Estimated by a model fitted to DFT

Task: estimate the ML-predicted hybrid DFT (HSE06) result for the magnesium–silicon complex (Mg_{Ga}–Si_{P}) in zincblende GaP (space group F-43m, no. 216) (remark: shallow levels aren't counted).
Answer: (0/-1) charge transition level above the VBM 0.17 eV

Q: What does ML-predicted hybrid DFT (HSE06) give for Hf on Ga's site next to interstitial F in wurtzite GaN (space group P63mc)?
A: The binding energy Eb (Fermi level at the conduction band minimum, positive if bound) is 1.03 eV.

Q: What does ML-predicted hybrid DFT (HSE06) give for the niobium–selenium complex (Nb_{Ti}–Se_{O}) in rutile O2Ti?
A: The binding energy Eb (Fermi level in the middle of the gap, positive if bound) is -0.07 eV.

Q: What does ML-hybrid DFT (HSE06) give for Cd on Hf's site next to Ga on Hf's site in HfSiO4 (space group I41/amd)?
A: The binding energy Eb (Cd_{Hf} (q = 0) + Ga_{Hf} (q = +1) → (Cd_{Hf}–Ga_{Hf}) (q = +1), positive if bound) is 0.59 eV.